Approximate values: calculated results with some random noise added.

Next is Cl migration by the vacancy mechanism in Al2O3 (C2/m, θ-phase, on O's site, paired with a vacancy of O, charge +1) (remark: At the highest saddle the closed shell isn't the lowest electronic state), where approximate r2SCAN puts the migration barrier (along [0 1 0]) at 5.1 eV.
Approximate r2SCAN migration barrier (within the (0 0 1) plane) for Ge_i migration in tetragonal tin(II) oxide (+2 charge state): about 0.53 eV.
The approximate HSE06 prediction for the migration barrier (within the (0 0 1) plane) of Ga migration by the interstitial mechanism in BeO (P63mc, wurtzite, charge +3) is 2.09 eV.
For Ca-vacancy-assisted migration of Ca-site Cu in fluorite-type calcium difluoride (-2 charge state, unpaired electrons: 1), the migration barrier (in all three dimensions) expected from approximate HSE06 is about 1.90 eV.
Q: What is the approximate HSE06 migration barrier (in all three dimensions) for Ti_i migration in garnet Y3Al5O12 (+4 charge state) (remark: In r2SCAN a form with the displaced host atom further from the guest, or the host further rearranged, lies up to 0.2 eV below the lowest compact form)? A: about 1.63 eV.
For O_i migration in wolfram, the migration barrier (in all three dimensions) expected from approximate r2SCAN is 0.19 eV.
Here the migration barrier (within the (0 0 1) plane) for Ar migration by the interstitial mechanism in Al2O3 (R-3c, corundum, charge 0) (remark: The lowest form's or the saddle's largest moves, in the smaller cell and then in HSE06, add up to over 0.8 Å, so HSE06's value is less sure) is given by approximate HSE06 as about 0.68 eV.
Based on approximate HSE06, the migration barrier (in all three dimensions) for Na_i migration in rhombohedral lithium metatantalate (+1 charge state) is estimated at 2.4 eV.
For As-vacancy-assisted migration of As-site Sb in ordered zinc-blende InGaAs2 (+1 charge state), the approximate r2SCAN migration barrier (in all three dimensions) is 2.6 eV.
The approximate HSE06 data give the migration barrier (in all three dimensions) for Ti_i migration in zinc-blende boron monoarsenide (neutral, unpaired electrons: 2) as about 3.17 eV.
Note that the approximate r2SCAN migration barrier (along [0 0 1]) for Ru migration by the interstitial mechanism in GeO2 (P3121, α-quartz, charge +1, unpaired electrons: 3) is 0.1 eV.
